HSnO(AsO₄) (#15), C_O
functional: ML-r²SCAN with HSE06 band edges
remark: further charges may be stable
transition level above valence band (+1/0): 3.10 eV

kesterite-type CZGeSe, Ge_Zn
functional: ML-HSE06 hybrid DFT
remark: further charges may be stable
transition level above valence band (+1/0): 0.65 eV

anhydrous calcium sulfate (#88), N_O
functional: ML-HSE06 hybrid DFT
remark: further charges may be stable
transition level above valence band (+1/0): 1.76 eV

AgInTeS (#9), Pd_In
functional: ML-r²SCAN+rVV10 with HSE06 band edges
remark: further charges may be stable
transition level above valence band (+1/0): 0.19 eV